Machine-learning estimates, not calculations

Calculations on Ti migration by the interstitial mechanism in SiC (space group F-43m) (3C, charge +1) with surrogate HSE06 yield a migration barrier of 2.48 eV.